Estimates, from a fitted model

Columns: ML-estimated index of refraction; ML-estimated formation enthalpy [eV/atom]; ML-estimated electronic dielectric constant
Al1.29Ga0.71O3 is 1.81 -3.1 3.19
Ir$_2$Se$_3$ (Pbcn, orthorhombic) is 4.62 -0.37 17.0
KSm$_{0.8}$Fe$_{0.2}$Se$_2$ (R$\bar{3}$m, rhombohedral) is 2.39 -1.7 5.3
SrMgBiF is 2.99 -2.0 7.4
CuSrBaCl$_6$ is 1.73 -2.2 3.03
Hf$_7$GeS$_{16}$ is 2.86 -1.6 7.1
Na$_2$ZnH$_{12}$S$_2$O$_{14}$ is 1.49 -1.4 2.25
Cs2NiH4 is 1.73 -0.26 2.95